# Surrogate-model predictions for known or invented materials (not simulated directly)

Q: What does ML-HSE06 give for Ba1 Cl3 Li1 (Pm-3m)?
A: The estimated bandgap is 5.82 eV.

Task: estimate the ML-HSE06 result for O11 Se2 V2 (Pnma).
Answer: estimated bandgap 3.58 eV

Task: estimate the ML-HSE06 result for H4 Rb2 Zn1 (Pnma).
Answer: estimated bandgap 5.27 eV

Q: What does ML-HSE06 give for La1 Nb3 O4 (Pm-3n)?
A: The estimated bandgap is 0.00 eV.

Q: What does ML-HSE06 give for Ca1 Mn1 O8 V2 (P-3)?
A: The estimated bandgap is 3.57 eV.

Q: What does ML-HSE06 give for As3 P1 Se4 V4 (R-3m)?
A: The estimated bandgap is 0.00 eV.

Task: estimate the ML-HSE06 result for Ni2 Se1 (Cmcm).
Answer: estimated bandgap 0.00 eV

Q: What does ML-HSE06 give for Hf6Al2GaCoGe2 (Amm2)?
A: The estimated bandgap is 0.00 eV.

Q: What does ML-HSE06 give for KCdSnBr5 (C2/c)?
A: The estimated bandgap is 3.04 eV.

Q: What does ML-HSE06 give for As3 B3 Ta4 (P3m1)?
A: The estimated bandgap is 0.00 eV.

Task: estimate the ML-HSE06 result for Se4 Sn1 Sr3 (Cmmm).
Answer: estimated bandgap 2.54 eV

Q: What does ML-HSE06 give for triclinic C₇H₁₂AgN₅S₃ (P1̄, #2)?
A: The estimated bandgap is 4.29 eV.

Q: What does ML-G0W0 with spin-orbit coupling give for Ag2 Ca1 O2 (Pbcn)?
A: The estimated bandgap is 2.53 eV.

Q: What does an ML model of an optimally tuned hybrid with spin-orbit coupling give for La3 O30 Pt2 Ta3 Ti7 (C2)?
A: The estimated bandgap is 3.40 eV.

Task: estimate the ML-HSE06+D3 result for ordered Mg$_{0.5}$Cd$_{0.5}$Te (Amm2).
Answer: estimated bandgap 2.17 eV

Task: estimate the ML-HSE06 result for Bi1 H1 Mg1 Sr1 (P4/nmm).
Answer: estimated bandgap 1.22 eV

Q: What does ML-GW (G0W0@r2SCAN) give for LuSeF (P4/nmm)?
A: The estimated bandgap is 2.56 eV.

Q: What does ML-HSE06 give for As1 Sc1 Se3 (R-3)?
A: The estimated bandgap is 1.55 eV.

Task: estimate the ML-HSE06 result for Ga1 Nd3 O6 (Cmc2$_1$) (remark: 4f levels left out).
Answer: estimated bandgap 5.32 eV

Q: What does ML-HSE06 give for Cl2 I1 K7 O2 (I4/mmm)?
A: The estimated bandgap is 2.27 eV.

Q: What does ML-HSE06 give for Eu1 La4 O16 Y3 (Pnnm)?
A: The estimated bandgap is 2.37 eV.

Task: estimate the ML-DD-r2SCANH with spin-orbit coupling result for Ba6 Ga2 H1 I1 N6 (Pm).
Answer: estimated bandgap 2.39 eV

Task: estimate the ML-HSE06 result for rubidium hydride (RbH) (Fm-3m).
Answer: estimated bandgap 3.94 eV

Task: estimate the ML-HSE06 result for Ag1 Al1 O8 Se2 (C2/m).
Answer: estimated bandgap 3.76 eV

Task: estimate the ML-HSE06 result for Ca2 O6 Si1 V1 (P2$_1$).
Answer: estimated bandgap 2.87 eV

Task: estimate the ML-HSE06 result for Cl6 Co1 Zn2 (C2/c).
Answer: estimated bandgap 4.40 eV

Task: estimate the ML-HSE06 result for H20 N4 Ni4 O6 P2 Zn1 (P2$_1$/c).
Answer: estimated bandgap 4.28 eV

Q: What does ML-HSE06 give for Ru5RhTe12 (C2/m)?
A: The estimated bandgap is 0.00 eV.

Task: estimate the ML-HSE06 result for Fe2Hf2O7 (C2/m).
Answer: estimated bandgap 4.20 eV

Q: What does ML-DD-RSH-CAM give for Dy1 O6 Tb3 (Ibca) (remark: 4f levels left out)?
A: The estimated bandgap is 6.83 eV.

Q: What does ML-HSE06 give for Ag1 O1 Pr1 Se1 (P4/nmm) (remark: 4f levels left out)?
A: The estimated bandgap is 2.06 eV.

Q: What does ML-HSE06 give for Y6Al3Se14 (P3)?
A: The estimated bandgap is 0.18 eV.